Estimates, from a fitted model

For each compound: ML-estimated bulk modulus [GPa]; ML-estimated atomic volume [Å^3]; ML-estimated Debye temperature [K]; ML-estimated Knoop hardness [GPa]; ML-estimated heat of formation [eV per atom]
Au₂TaGe: 168 16.67 180 2.92 -0.13
Ba2Y0.75Bi0.25TaS6: 62 25.2 250 2.63 -1.84
CrSeBr: 19.3 23.5 210 2.07 -0.86
BiReSr₂O₆: 136 14.39 340 7.0 -2.27
FeCrZr: 142 15.06 370 8.0 -0.17
MoC: 351 10.25 760 23.0 -0.19
NiZnAlNb: 151 14.28 400 6.2 -0.42
Ho₇BO₁₂: 162 13.40 410 8.9 -3.81